Task: estimate the ML-r2SCAN+rVV10 result for non-crystalline Se0.48Ge0.27Si0.25 (remark: a learned potential made the glass).
Answer: modulus of elasticity in tension 30.4 GPa

Task: estimate the ML-HSE06 + spin-orbit coupling result for Hg0.4375Zn0.5625Te/Zn0.4375Cd0.5625Te, coherently strained to (001)-oriented CdTe (remark: this method failed a lab check).
Answer: VBM of Hg0.4375Zn0.5625Te relative to Zn0.4375Cd0.5625Te 0.25 eV

Q: What does ML-r2SCAN with HSE06 band edges give for RhSi on β-Ga2O3(001) (remark: this method failed a lab check)?
A: The n-SBH is 0.51 eV.

Task: estimate the ML-DFT (r2SCAN) result for monoclinic Ba2SrHf2Ti4O15 [C2/m].
Answer: effective mass of a hole (m*_h) 2.60 m_e

Task: estimate the ML-hybrid DFT (HSE06) result for orthorhombic C4H4Br4O4Pb3 [Pbcn].
Answer: ε_s 19.6

Task: estimate the ML-HSE06 + spin-orbit coupling result for GaAs0.375P0.625/Ge, coherently strained to (001)-oriented GaAs (remark: this method failed a lab check).
Answer: CBM of Ge relative to GaAs0.375P0.625 -0.18 eV

Q: What does ML-r2SCAN, quasi-harmonic to first order give for YAl2 [Fd-3m]?
A: The r²SCAN orientation-averaged coefficient of linear thermal expansion at 300 K is 10.7 ppm/K.

Task: estimate the ML-DFT (r2SCAN) result for a-W-Zr (30 at.% Zr, balance W) (remark: a learned potential made the glass).
Answer: density 14.20 g cm⁻³

Task: estimate the ML-DFT (r2SCAN) result for the (111) surface of YSiF [P4/nmm].
Answer: E_vac − E_F 3.09 eV

Task: estimate the ML-DFT (r2SCAN) result for tetragonal Ti2Co3Sn2 [P-4m2].
Answer: shear modulus of elasticity 77 GPa

Q: What does ML-DFT (r2SCAN) give for Sr and Cu on each other's sites in SrCu4Ga4 [I4/m] (charge: 0)?
A: The E_f (close antisite pair) is 3.36 eV.

Task: estimate the ML-DFT (r2SCAN) result for an amorphous SiO2/HfO2 gate stack with 10.9×10¹⁴ cations/cm² in its 50% In–50% V oxide dipole layer (remark: a learned potential made the glass; this method failed a lab check; the HfO2 is largely crystalline).
Answer: shift in threshold voltage -0.144 V